Output of a DFT surrogate for known or invented materials.

Task: estimate the ML-r2SCAN result for the interface between Pt5Ga3 and α-Ga2O3(0001).
Answer: interface energy E_int 1.15 J m-2

Task: estimate the ML-r2SCAN result for Ta6Cr7 in P-3m1.
Answer: bulk modulus 234 GPa

Task: estimate the ML-r²SCAN+rVV10 result for HgAuGaTe2I2 in P21.
Answer: conduction-band effective mass 0.43 mₑ

Task: estimate the ML-HSE06 result for Cs2MnF4 (cesium tetrafluoromanganate(II)) in I4/mmm.
Answer: high-frequency dielectric constant 2.32

Task: estimate the ML-r2SCAN result for the interchange of one C atom and one Ti atom in Ti4CN3 in C2/m (charge: 0).
Answer: antisite pair formation energy (nearby sites) 12.11 eV

Task: estimate the ML-r²SCAN+rVV10 result for Ni(111) on Nb2C(01−11) (anti-CdI2 structure) (remark: this method failed a lab check).
Answer: W_sep 4.18 J m-2

Q: What does ML-r²SCAN+rVV10 give for the (0001) surface of Ba2BeCl6 in P-3?
A: The valence band maximum below the vacuum level is 7.34 eV.

Q: What does ML-r²SCANh give for BeCdSn2P4 in I-4 (remark: without LO-TO splitting)?
A: The highest Γ-point phonon frequency is 513 cm^-1.

Task: estimate the ML-r²SCAN with HSE06 band edges result for Sc2Pt on H-terminated diamond(110) (remark: this method failed a lab check).
Answer: φBn 4.61 eV

Task: estimate the ML model of a dielectric-dependent hybrid + SOC result for the SrSnO3/NaSbO3 heterojunction, coherently strained to (001)-oriented La0.5Y0.5ScO3 (remark: this method failed a lab check).
Answer: VBO (SrSnO3 − NaSbO3) -0.05 eV

Q: What does ML-r²SCAN+rVV10 give for Pd(001) on ReB2(10−10) (rhenium diboride structure) (remark: this method failed a lab check)?
A: The W_sep is 4.79 J m-2.

Task: estimate the ML-r2SCAN result for Y6CrFe7GeC3 in Amm2.
Answer: estimated band-gap energy 0.00 eV

Q: What does ML-r²SCAN+rVV10 give for Ca14Zn19Te22Se11 in C2?
A: The directionally averaged lattice thermal conductivity κl at room temperature for a monoisotopic composition (Peierls–Boltzmann equation, r2SCAN) is 1.31 W/(m·K).

Task: estimate the ML-r²SCAN+rVV10 result for non-crystalline Al0.53Si0.47OxNy (N/(N+O) = 0.45) (remark: a learned potential made the glass).
Answer: energy of formation -2.18 eV/atom

Q: What does ML-r²SCAN+rVV10 with HSE06 band edges give for the TiO2(112) [I41/amd]/cubic MgAl2O4(111) heterojunction?
A: The VBO (TiO2 − MgAl2O4) is -1.05 eV.

Task: estimate the ML-r2SCAN result for CuNi3Bi8 in P-31m.
Answer: bulk resistivity at room temperature 28.2 μΩ cm

Task: estimate the ML-r²SCAN+rVV10 result for ordered GeSe0.5S0.5 in Pmn21.
Answer: bulk modulus 30.5 GPa

Task: estimate the ML-r2SCAN result for BiCuTeO6 in P2/c (temp. 300 K).
Answer: phonon thermal conductivity of the isotopically pure crystal 6.1 W/(m·K)

Q: What does ML-r²SCAN+rVV10 give for Nb3Ru4Bi(112) in P4/mmm?
A: The specific surface energy is 1.81 J m-2.

Task: estimate the ML-r2SCAN result for Ca2Mg3P3Ir8 in P4/mmm.
Answer: bulk modulus 168 GPa

Task: estimate the ML-r2SCAN result for NaReSiO6(20-1) in C2/c (from the bulk band edges).
Answer: valence band maximum below the vacuum level 7.85 eV

Q: What does ML-r2SCAN give for the interface between HfB2 and AlSb(110)?
A: The interface energy E_int is 2.05 J m-2.

Q: What does ML-HSE06 + SOC give for the In0.5625Al0.25Ga0.1875As0.25P0.75/Hg0.0625Cd0.9375S heterojunction, coherently strained to (001)-oriented InP (remark: this method failed a lab check)?
A: The VBO (In0.5625Al0.25Ga0.1875As0.25P0.75 − Hg0.0625Cd0.9375S) is 0.92 eV.

Task: estimate the ML-r2SCAN result for NaSr3TaO6 in R-3c (remark: without LO-TO splitting).
Answer: highest Γ-point phonon frequency 716 cm^-1